Estimates for ideal, clean interfaces

Pm-3m ZrRh3(100) on Fd-3m ZrW2(111) / ML-r2SCAN+rVV10 / work of separation 5.84 J/m²
rhombohedral LiPb(11-20) on a C-type Lu2O3(110) substrate / ML-r2SCAN+rVV10 (remark: this method failed a lab check: work of separation) / work of separation 1.36 J/m²
cubic Laves phase YNi2(110) on a MAX-phase V2GaC(10-10) substrate / ML-r2SCAN+rVV10 / work of separation 2.66 J/m²
rhombohedral Sb(0001) on a monoclinic Ba2Bi2O5(10-1) substrate / ML-r2SCAN+rVV10 (remark: this method failed a lab check: work of separation) / work of separation 0.32 J/m²
orthorhombic FeAl6(001) on a tetragonal CuAlS2(110) substrate / ML-r2SCAN+rVV10 (remark: this method failed a lab check: work of separation) / work of separation 0.95 J/m²
P4/nmm CuMnAs(001) on Pm-3m Cu3Au(111) / ML-r2SCAN+rVV10 / work of separation 3 J/m²
cubic TiN(100) on an orthorhombic Ba3P4(010) substrate / ML-r2SCAN+rVV10 (remark: this method failed a lab check: work of separation) / work of separation 0.71 J/m²
hexagonal LaZn5(0001) on a tetragonal Hf2Si(001) substrate / ML-r2SCAN+rVV10 / work of separation 3.45 J/m²
hexagonal WB2(0001) on a tetragonal MnF2(100) substrate / ML-r2SCAN+rVV10 (remark: this method failed a lab check: work of separation) / work of separation 1.84 J/m²
Pm-3m TmAu(100) on Fd-3m NdPt2(110) / ML-r2SCAN+rVV10 / work of separation 3.55 J/m²
cubic RbCl(100) on a cubic antiperovskite K3AuO(100) substrate / ML-r2SCAN+rVV10 / work of separation 0.23 J/m²
pyrochlore Gd2Ti2O7(100) on an orthorhombic Y3TaO7(010) substrate / ML-r2SCAN+rVV10 / work of separation 1.36 J/m²
I41/amd MoB(001) on I-42m Cu2CdGeTe4(001) / ML-r2SCAN+rVV10 (remark: this method failed a lab check: work of separation) / work of separation 1.49 J/m²
Pb(001) deposited on CeO2(111) / ML-r2SCAN+rVV10 (remark: this method failed a lab check: a work of adhesion's change between two substrates) / work of separation 0.68 J/m²
L12-ordered CuAu3(111) on a hexagonal GaS(0001) substrate / ML-r2SCAN+rVV10 (remark: this method failed a lab check: work of separation) / work of separation 0.39 J/m²
P63/mmc Ti(10-11) on P21/c BaO2H2(001) / ML-r2SCAN+rVV10 (remark: this method failed a lab check: work of separation) / work of separation 1.54 J/m²
B1 LiF(100) on a tetragonal K2UO4(001) substrate / ML-r2SCAN+rVV10 / work of separation 0.36 J/m²
Pnma TiB(210) on P63/mmc Hf2S(0001) / ML-r2SCAN+rVV10 / work of separation 3.77 J/m²
anti-ThCr2Si2-type Gd2BiO2(001) on a CrB-type NiB(111) substrate / ML-r2SCAN+rVV10 / work of separation 2.59 J/m²
CsCl-type TbMg(100) on a NaCl-type LaBi(100) substrate / ML-r2SCAN+rVV10 / work of separation 1.44 J/m²
Cmcm La3TaO7(110) on I4/mmm KAgO(110) / ML-r2SCAN+rVV10 / work of separation 0.88 J/m²
cubic Laves phase ScNi2(111) on a cubic SrF2(111) substrate / ML-r2SCAN+rVV10 (remark: this method failed a lab check: work of separation) / work of separation 0.78 J/m²
hexagonal close-packed Os(10-10) on a hexagonal CrSb(10-10) substrate / ML-r2SCAN+rVV10 / work of separation 3.68 J/m²
tetragonal Mo2N(100) on a hexagonal PtSn(10-10) substrate / ML-r2SCAN+rVV10 / work of separation 2.29 J/m²